Q: What does ML-r²SCAN give for ZnSb6ON10 in C2/m?
A: The r2SCAN high-frequency relative permittivity is 7.52.

Q: What does an ML model of the study of a defect (r2SCAN, against HSE06's band edges) give for a Zr interstitial (Zr_i) in CuGe12Si16P3 in P1 (remark: further charges may be stable)?
A: The defect formation energy for a midgap Fermi level, minimized over the allowed atomic chemical potentials is 3.62 eV.

Q: What does ML-r²SCAN give for the PdAu5In2 (110) surface in Pbam?
A: The surface formation energy is 0.86 J/m².

Task: estimate the ML-r²SCAN result for LiNdGeO4 in Pbcn.
Answer: compression modulus 116 GPa

Task: estimate the ML-r²SCAN result for the (101) surface of KRaP in P4/nmm.
Answer: ionization energy 1.91 eV

Task: estimate the ML-r²SCAN result for Sr2Pd21Pt3 in R-3.
Answer: estimated bandgap 0.00 eV

Task: estimate the ML model of the study of a defect (r2SCAN, against HSE06's band edges) result for a H interstitial (H_i) in SrSiO3 in C2/c (remark: further charges may be stable).
Answer: defect formation energy for a midgap Fermi level, minimized over the allowed atomic chemical potentials 1.12 eV

Task: estimate the ML-r2SCAN+rVV10 result for Fd-3m Si(100) on P-3m1 MgAl2C2(10-11) (remark: this method failed a lab check).
Answer: work of separation 1.58 J/m²